* triclinic NpTl<sub>4</sub>Zn<sub>4</sub>O<sub>11</sub> in No. 2: ML-r²SCAN average ħω_LO 36.1 meV